{"compound": "rhombohedral CeFe3Bi4O12", "space_group": "R32, No. 155", "method": "ML-r²SCAN+U", "CBM effective mass [mₑ]": 13.7}
{"compound": "triclinic Ga2Ba6N6H3F", "space_group": "P-1, No. 2", "method": "ML-DFT-r2SCAN", "CBM effective mass [mₑ]": 1.41}
{"compound": "orthorhombic CuLuCdS3", "space_group": "Cmcm, No. 63", "method": "ML-DFT-r2SCAN", "CBM effective mass [mₑ]": 0.41}
{"compound": "monoclinic BeNaKCl4", "space_group": "P21/m, No. 11", "method": "ML-r²SCAN+rVV10", "CBM effective mass [mₑ]": 0.44}
{"compound": "rhombohedral AgCo4Ba4IO14", "space_group": "R-3m, No. 166", "method": "ML-r²SCAN+U", "CBM effective mass [mₑ]": 5.0}
{"compound": "monoclinic FrLuC2O6", "space_group": "C2/c, No. 15", "method": "ML-DFT-r2SCAN", "CBM effective mass [mₑ]": 0.92}
{"compound": "monoclinic SrOHBr", "space_group": "C2/m, No. 12", "method": "ML-DFT-r2SCAN", "CBM effective mass [mₑ]": 0.38}
{"compound": "rhombohedral NaScC2O6", "space_group": "R-3, No. 148", "method": "ML-r²SCAN+U", "CBM effective mass [mₑ]": 2.11}
{"compound": "RbAgRuCl6", "space_group": "C2", "method": "ML-r²SCAN+rVV10", "CBM effective mass [mₑ]": 13.7}
{"compound": "triclinic Mn3S2VP6O24", "space_group": "P1, No. 1", "method": "ML-r²SCAN+U", "CBM effective mass [mₑ]": 12.4}
{"compound": "monoclinic C6H4N3NaO3S", "space_group": "P21/c, No. 14", "method": "ML-r²SCAN+rVV10", "CBM effective mass [mₑ]": 7.7}
{"compound": "trigonal PtMnBa2O6", "space_group": "P-3m1, No. 164", "method": "ML-r²SCAN+U", "CBM effective mass [mₑ]": 3.5}
{"compound": "triclinic Co2NiF8", "space_group": "P1, No. 1", "method": "ML-r²SCAN+U", "CBM effective mass [mₑ]": 25.4}
{"compound": "CuAlZrS4", "space_group": "Imma", "method": "ML-DFT-r2SCAN", "CBM effective mass [mₑ]": 0.34}
{"compound": "triclinic C12F9Cl3INO", "space_group": "P-1, No. 2", "method": "ML-r²SCAN+rVV10", "CBM effective mass [mₑ]": 6.2}
{"compound": "monoclinic Cu2Y2O5", "space_group": "C2/m, No. 12", "method": "ML-DFT-r2SCAN", "CBM effective mass [mₑ]": 3.9}